| Compound | Theory | Remark | Electron barrier from the first layer into the second [eV] |
|---|---|---|---|
| Zn0.4375Cd0.5625S0.25Te0.75/In0.125Al0.5625Ga0.3125Sb on a (001) GaSb substrate | ML-HSE06 + spin-orbit coupling | this method failed a lab check | 0.58 |
| Al0.25Ga0.75As0.75P0.25/In0.4375Ga0.5625As0.8125P0.1875 on a (110) GaAs substrate | ML-HSE06 + spin-orbit coupling | this method failed a lab check | -0.46 |
| In0.875Ga0.125As/MgS0.625Se0.1875Te0.1875 on InP(001) | ML-HSE06 + spin-orbit coupling | this method failed a lab check | 1.31 |
| In0.5Ga0.5As0.3125P0.6875/MgS0.5625Te0.4375 on InP(001) | ML-HSE06 + spin-orbit coupling | this method failed a lab check | 0.93 |
| GaAs0.125Sb0.875/CdS0.25Se0.6875Te0.0625 on a (001) GaSb substrate | ML-HSE06 + spin-orbit coupling | this method failed a lab check | -0.44 |
| Si0.28125Ge0.65625Sn0.0625/GaAs on a (001) Al0.4375Ga0.5625P substrate | ML-HSE06 + spin-orbit coupling | this method failed a lab check | 0.31 |
| In0.0625Al0.8125Ga0.125N/Al0.6875Ga0.3125N on a (0001) GaN substrate | ML-HSE06 + spin-orbit coupling | this method failed a lab check | 0.04 |
| Al0.8125Ga0.1875As/In0.125Al0.875As0.9375Sb0.0625 on a (001) InP substrate | ML-HSE06 + spin-orbit coupling | this method failed a lab check | 0.06 |
| Hg0.375Cd0.625S/AlAs0.5Sb0.5 on a (001) InP substrate | ML-HSE06 + spin-orbit coupling | this method failed a lab check | 1.28 |
| In0.75Al0.25As0.875Sb0.125/AlAs0.0625Sb0.9375 on Al0.25Ga0.75As(001) | ML-HSE06 + spin-orbit coupling | this method failed a lab check | 0.29 |
| InAs/In0.125Al0.875P on a (001) AlAs substrate | ML-HSE06 + spin-orbit coupling | this method failed a lab check | 0.49 |
| In0.125Ga0.875As0.1875Sb0.8125/AlAs0.125Sb0.875 on a (001) InAs substrate | ML-HSE06 + spin-orbit coupling | this method failed a lab check | 0.65 |
| Si0.15625Ni0.84375/Si0.9375Ge0.0625 on a (110) Si substrate | ML-HSE06 + spin-orbit coupling | this method failed a lab check | -0.23 |
| Al0.3125Ga0.6875As/Cd0.5Mg0.5S0.3125Se0.3125Te0.375 on a (001) ZnS0.3125Te0.6875 substrate | ML-HSE06 + spin-orbit coupling | this method failed a lab check | -0.01 |
| CdS/InAs0.25P0.75 on GaSb(001) | ML-HSE06 + spin-orbit coupling | this method failed a lab check | -0.06 |
| In0.8125Al0.125Ga0.0625As/MgS on a (001) GaAs substrate | ML-HSE06 + spin-orbit coupling | this method failed a lab check | 0.98 |
| In0.0625Ga0.9375As0.875P0.125/Al0.6875Ga0.3125As0.4375Sb0.5625 on a (001) InP substrate | ML-HSE06 + spin-orbit coupling | this method failed a lab check | 0.79 |
| AlAs0.3125P0.6875/Al0.875Ga0.125As on a (001) GaAs substrate | ML-HSE06 + spin-orbit coupling | this method failed a lab check | 0.39 |
| In0.3125Ga0.6875As0.4375P0.5625/Zn0.9375Mg0.0625Se on a (001) In0.375Ga0.625As substrate | ML-HSE06 + spin-orbit coupling | this method failed a lab check | 0.23 |
| Al0.125Ga0.875As/GaAs0.9375P0.0625 on a (001) GaAs substrate | ML-HSE06 + spin-orbit coupling | this method failed a lab check | -0.04 |
| In0.25Al0.75N/In0.0625Al0.5Ga0.4375N on a (0001) Al0.0625Ga0.9375N substrate | ML-HSE06 + spin-orbit coupling | this method failed a lab check | 0.33 |
| Al0.5625Ga0.4375Sb/In0.25Al0.75As0.25Sb0.75 on InAs(001) | ML-HSE06 + spin-orbit coupling | this method failed a lab check | 0.00 |
| AlP0.875Sb0.125/GaAs0.125P0.875 on a (110) AlP substrate | ML-HSE06 + spin-orbit coupling | this method failed a lab check | 0.70 |
| ZnSe0.5Te0.5/In0.6875Ga0.3125P on a (001) GaAs substrate | ML-HSE06 + spin-orbit coupling | this method failed a lab check | -0.51 |
| InSb/In0.6875Ga0.3125Sb on a (001) In0.75Al0.25Sb substrate | ML-HSE06 + spin-orbit coupling | this method failed a lab check | -0.09 |
| Zn0.875Mg0.125Se/Si0.15625Ge0.84375 on Si0.25Ge0.75(001) | ML-HSE06 + spin-orbit coupling | this method failed a lab check | 0.02 |
| MgS/GaAs0.3125P0.6875 on a (110) InP substrate | ML-HSE06 + spin-orbit coupling | this method failed a lab check | -0.79 |
| In0.125Al0.875As0.25Sb0.75/InAs0.125P0.875 on a (110) In0.125Ga0.875Sb substrate | ML-HSE06 + spin-orbit coupling | this method failed a lab check | -1.20 |
| In0.3125Ga0.6875N/Al0.125Ga0.875N on a (0001) GaN substrate | ML-HSE06 + spin-orbit coupling | this method failed a lab check | 0.98 |
| In0.5625Al0.4375P/GaAs0.75P0.25 on a (001) AlAs substrate | ML-HSE06 + spin-orbit coupling | this method failed a lab check | -0.10 |
| In0.1875Al0.1875Ga0.625P/Cd0.6875Mg0.3125S0.9375Te0.0625 on a (001) InP substrate | ML-HSE06 + spin-orbit coupling | this method failed a lab check | -0.23 |
| In0.4375Al0.5625As/In0.125Ga0.875As0.875Sb0.125 on a (001) InP substrate | ML-HSE06 + spin-orbit coupling | this method failed a lab check | -0.46 |